Surrogate-model predictions

surrogate r²SCAN+rVV10 run on P6/mmm TiB2(0001) on Fm-3m ScB12(110) finished: ideal work of separation = 6.2 J/m2
surrogate r²SCAN+rVV10 run on Ta₂Ni(211)/CuScO₂(101̄0) junction (remark: this method failed a lab check: work of separation) finished: ideal work of separation = 2.2 J/m2
surrogate r²SCAN+rVV10 run on P42/mnm RuO2(110) on Pm-3m MgAu(110) finished: ideal work of separation = 2.4 J/m2
surrogate r²SCAN+rVV10 run on Zr₃O(101̄1)/Ar(100) junction (remark: this method failed a lab check: work of separation) finished: ideal work of separation = 0.2 J/m2
surrogate r²SCAN+rVV10 run on SrS(100)/Ca₂PI(0001) junction finished: ideal work of separation = 0.2 J/m2
surrogate r²SCAN+rVV10 run on Mo₃Te₄(101̄1)/AlB₂(0001) junction finished: ideal work of separation = 1 J/m2
surrogate r²SCAN+rVV10 run on NbAu₂(101̄1)/HfC(100) junction finished: ideal work of separation = 2.3 J/m2
surrogate r²SCAN+rVV10 run on Ni₃S₂(101̄1)/Ir₂Si(001) junction finished: ideal work of separation = 2 J/m2